{"formula": "SrNi₂O₄", "sg": "#88", "case": "neutral Vac_Sr, Sr-rich", "xc": "ML-r2SCAN", "change in total magnetic moment [μ_B]": -1.4}